# Surrogate-model predictions for possibly hypothetical materials

At the ML-r²SCAN level, Ni$_{0.91}$W$_{0.09}$ metallic glass (remark: a learned potential made the glass) shows a ΔE$_{form}$ of 0.13 eV atom⁻¹.
At the ML-r2SCAN+rVV10 level, a-Si$_{0.47}$B$_{0.33}$Zn$_{0.2}$O$_{1.64}$ (remark: a learned potential made the glass) shows a ΔE$_{form}$ of -2.60 eV atom⁻¹.
According to ML-r2SCAN+rVV10, amorphous In77Mg23 oxide (remark: a learned potential made the glass) has a ΔE$_{form}$ of -1.98 eV atom⁻¹.
According to ML-r2SCAN+rVV10, a-Nb$_{0.62}$Al$_{0.34}$Ti$_{0.04}$O$_{2.14}$ (remark: a learned potential made the glass) has a ΔE$_{form}$ of -2.96 eV atom⁻¹.
At the ML-r2SCAN+rVV10 level, amorphous silicon bismuth boron oxynitride (Bi/(Si+Bi+B) = 0.33, B/(Si+Bi+B) = 0.23, N/(N+O) = 0.24) (remark: a learned potential made the glass) shows a ΔE$_{form}$ of -1.99 eV atom⁻¹.
According to ML-r2SCAN+rVV10, amorphous In78Zn12W10 oxide (remark: a learned potential made the glass) has a ΔE$_{form}$ of -1.83 eV atom⁻¹.
According to ML-r²SCAN, amorphous Fe73Ta23P4 (remark: a learned potential made the glass) has a ΔE$_{form}$ of 0.07 eV atom⁻¹.
According to ML-r2SCAN+rVV10, a-Te$_{0.52}$Ge$_{0.23}$Se$_{0.19}$Sn$_{0.06}$ (remark: a learned potential made the glass) has a ΔE$_{form}$ of -0.03 eV atom⁻¹.
At the ML-r2SCAN+rVV10 level, a-Zn$_{0.43}$Si$_{0.3}$Sn$_{0.27}$O$_{1.57}$ (remark: a learned potential made the glass) shows a ΔE$_{form}$ of -2.10 eV atom⁻¹.
At the ML-r2SCAN+rVV10 level, a-Se$_{0.52}$Sb$_{0.38}$Ge$_{0.1}$ (remark: a learned potential made the glass) shows a ΔE$_{form}$ of -0.13 eV atom⁻¹.
At the ML-r2SCAN+rVV10 level, amorphous Ti66C34 at 2.515 g/cm³ (remark: a learned potential made the glass) shows a ΔE$_{form}$ of -0.30 eV atom⁻¹.
According to ML-r2SCAN+rVV10, a-Bi$_{0.63}$Zr$_{0.37}$O$_{1.69}$ (remark: a learned potential made the glass) has a ΔE$_{form}$ of -2.27 eV atom⁻¹.
At the ML-r2SCAN+rVV10 level, a-Zr$_{0.44}$Bi$_{0.33}$Nb$_{0.23}$O$_{1.95}$ (remark: a learned potential made the glass) shows a ΔE$_{form}$ of -2.79 eV atom⁻¹.
According to ML-r2SCAN+rVV10, a-Ti$_{0.76}$Hf$_{0.2}$Ta$_{0.04}$O$_{2.02}$ (remark: a learned potential made the glass) has a ΔE$_{form}$ of -3.38 eV atom⁻¹.
According to ML-r2SCAN+rVV10, amorphous zirconium silicon oxynitride (Si/(Zr+Si) = 0.18, N/(N+O) = 0.42) (remark: a learned potential made the glass) has a ΔE$_{form}$ of -2.66 eV atom⁻¹.
At the ML-r2SCAN+rVV10 level, a-La$_{0.5}$Hf$_{0.25}$Ge$_{0.25}$O$_{1.75}$ (remark: a learned potential made the glass) shows a ΔE$_{form}$ of -3.28 eV atom⁻¹.
According to ML-r2SCAN+rVV10, a-Pb$_{0.32}$Bi$_{0.26}$Ti$_{0.22}$La$_{0.2}$O$_{1.45}$ (remark: a learned potential made the glass) has a ΔE$_{form}$ of -2.33 eV atom⁻¹.
At the ML-r2SCAN+rVV10 level, amorphous scandium oxide (remark: a learned potential made the glass) shows a ΔE$_{form}$ of -3.76 eV atom⁻¹.
At the ML-r2SCAN+rVV10 level, a-Zn$_{0.52}$Se$_{0.31}$Sb$_{0.17}$ (remark: a learned potential made the glass) shows a ΔE$_{form}$ of -0.39 eV atom⁻¹.
According to ML-r2SCAN+rVV10, amorphous Sn48Zn29Al14Si9 oxide (remark: a learned potential made the glass) has a ΔE$_{form}$ of -2.02 eV atom⁻¹.
At the ML-r2SCAN+rVV10 level, a-Sn$_{0.68}$Si$_{0.32}$O$_{x}$ (remark: a learned potential made the glass) shows a ΔE$_{form}$ of -2.07 eV atom⁻¹.
According to ML-r2SCAN+rVV10, a-Si$_{0.74}$Ge$_{0.17}$B$_{0.09}$O$_{1.96}$ (remark: a learned potential made the glass) has a ΔE$_{form}$ of -2.71 eV atom⁻¹.
According to ML-r2SCAN+rVV10, amorphous silicon-nitrogen-hydrogen (63 at.% Si, 25 at.% N and 12 at.% H, 2.402 g/cm3) (remark: a learned potential made the glass) has a ΔE$_{form}$ of -0.29 eV atom⁻¹.
According to ML-r2SCAN+rVV10, a-Al$_{0.43}$Sc$_{0.31}$La$_{0.26}$O$_{x}$ (remark: a learned potential made the glass) has a ΔE$_{form}$ of -3.56 eV atom⁻¹.